Within ML-r²SCAN, a Zr3Bi gate on amorphous hafnium oxide (remark: a learned potential made the glass; this method failed a lab check) is found to have an effective work function of 3.47 eV.
Within ML-r²SCAN, PmP2O6Br (#4) (remark: without LO-TO splitting) is found to have a highest-frequency Γ mode without LO–TO splitting of 1285 cm⁻¹.
amorphous Sb45Al43Ta12 oxynitride with 16% N was studied in ML-r²SCAN (remark: a learned potential made the glass), where its formation energy per atom (ΔEf) equals -2.19 eV/atom.
The hydrogen–nitrogen anti-site defect pair in C4H10N16O8 (#2) (charge: 0) was studied in ML-r²SCAN, where its defect formation energy E_form of a closely spaced antisite pair equals 0.57 eV.
an Ir3La gate on amorphous hafnium oxide was studied in ML-r²SCAN (remark: a learned potential made the glass; this method failed a lab check), where its effective work function equals 3.74 eV.
A (110) slab of TiNbB2 (#38) was studied in an ML model of the study of adsorption in HSE06 (starting from r2SCAN's structures), where its H2O adsorption energy (HSE06) equals -1.03 eV.
Within ML-r2SCAN with HSE06's shift, a-Sn59Ni22Al13Te6 (at.%) (remark: a learned potential made the glass; this method failed a lab check) is found to have an estimated Tauc gap of 1.10 eV.
Within ML-HSE06, Na2La3V2O11 (#2) is found to have a ΔHf of -2.84 eV/atom.
Within ML-r²SCAN, Mo6Cr7 (R-3m) is found to have a free-carrier plasma frequency of 2.83 eV.
Within ML-r2SCAN+U, NiSi(ScO3)2 (#148) (remark: without LO-TO splitting) is found to have a highest-frequency Γ mode without LO–TO splitting of 752 cm⁻¹.
Zr4SnC2Se (#187) was studied in ML-r²SCAN, where its free-carrier plasma frequency equals 3.80 eV.
a hexagonal indium(III) selenide (10-10)/zircon-type hafnium silicate (101) junction was studied in ML-r2SCAN+rVV10 (remark: this method failed a lab check), where its interface separation energy equals 0.76 J/m².
amorphous Y64Si28Ti8 oxynitride with 15% N was studied in an ML model of a learned potential, where its dens. equals 4.46 g/cc.
Within ML-r2SCAN+U+rVV10, Hf2Fe3CuBi2O11 (#5) is found to have an estimated band gap of 1.07 eV.
the interface of potassium tantalate with Ca0.5Pb0.5TiO3 on a (001) La0.5Y0.5Al0.25Lu0.75O3 substrate was studied in an ML model of a dielectric-dependent hybrid + spin-orbit coupling (remark: this method failed a lab check), where its VBM of KTaO3 relative to Ca0.5Pb0.5TiO3 equals -1.16 eV.
Manganese at the zinc position in Zn2GeSiP4 (#82) was studied in ML-HSE06 (remark: further charges may be stable), where its charge-state transition level (+/0) referenced to the VBM equals 0.01 eV.
Within ML-r2SCAN+rVV10 on a learned potential's paths, V_Zr migration in Sr2ZrTiO6 (#87) (ion charge: 3, path: the easiest) is found to have a migration barrier Em of 3.13 eV.
Within ML-r2SCAN with HSE06's shift, amorphous Ti59Ta41 oxide (remark: a learned potential made the glass; this method failed a lab check) is found to have an estimated Tauc gap of 4.18 eV.
Mg5Ag9 (#51) was studied in ML-r²SCAN, where its elastic shear modulus equals 25.6 GPa.
the Ti5Ge3/diamond(110) contact was studied in ML-r²SCAN, where its interface energy E_int equals 3.25 J/m².
Within ML-r2SCAN with hybrid band edges, the interface between amorphous B0.6Ta0.4Te1.9 and ML molybdenum diselenide (remark: a learned potential made the glass; this method failed a lab check) is found to have a conduction band offset (barrier for electrons) of 0.95 eV.
Within ML-HSE06 + spin-orbit coupling, the interface of In0.4375Al0.5625As0.5P0.5 with Al0.75Ga0.25P0.6875Sb0.3125 on a (001) GaAs substrate (remark: this method failed a lab check) is found to have a CBM of Al0.75Ga0.25P0.6875Sb0.3125 relative to In0.4375Al0.5625As0.5P0.5 of -0.12 eV.
ML zirconium disulfide/niobium carbide (100) was studied in ML-r2SCAN+rVV10, where its Wad (unrelaxed) equals 1.06 J/m².
a bilayer of InGeSe3 was studied in ML-r2SCAN+rVV10 (remark: this method failed a lab check), where its separation work equals 0.256 J/m².
AlGaAg2O4 (#8) was studied in ML-r²SCAN, where its static dielectric constant ε0 equals 10.4.
Within ML-r2SCAN+rVV10, Ba2PrAsO2 (#139) is found to have a ΔHf of -2.57 eV/atom.
the TiCr2/zinc oxide (10-10) contact was studied in ML-r2SCAN with HSE06 band edges (remark: this method failed a lab check), where its electron barrier height equals -0.13 eV.
Within ML-r²SCAN, MgAu15Er4 (#123) is found to have a ΔHf of -0.66 eV/atom.
Within ML-r²SCAN, a (20-1) slab of Ba3InN (#12) is found to have a workfunction of 2.73 eV.
An isolated In solute atom in fcc palladium was studied in ML-r²SCAN, where its heat of solution with respect to the pure elemental solute equals -2.00 eV.
NbZnPO6 (#62) was studied in ML-r²SCAN (remark: without LO-TO splitting), where its highest-frequency Γ mode without LO–TO splitting equals 1094 cm⁻¹.
Within ML-r2SCAN+rVV10, CsCuICl6 (P1) is found to have a ΔHf of -0.91 eV/atom.